Values estimated by a neural network for real and hypothetical materials (not simulated directly):

Within ML-r²SCAN, Cr2Ag2IrPd4Pt [P2] is found to have a bulk modulus of 169 GPa. Within ML-r²SCAN, Y₆V₂Zn₅Cu₂Rh₉ [P3̄m1, #164] is found to have a formation energy of -0.6 eV per atom.